# Learned estimates of DFT results for materials that may not exist

Compound & Functional & Remark & W_sep [J m⁻²] \\
\hline
Fm-3m LiBr(100) on Fm-3m K2O(110), fit 3 & ML-r2SCAN+rVV10 & this method failed a lab check & 0.68 \\
Ag2F (01-11) on a Ho2O2Se (01-11) substrate & ML-r2SCAN+rVV10 & this method failed a lab check & 1.25 \\
Ir3Si (101) on a NiAl (110) substrate & ML-r2SCAN+rVV10 & this method failed a lab check & 4.27 \\
ZnSiAs2 (110) on a Ru2B3 (10-12) substrate & ML-r2SCAN+rVV10 & this method failed a lab check & 2.24 \\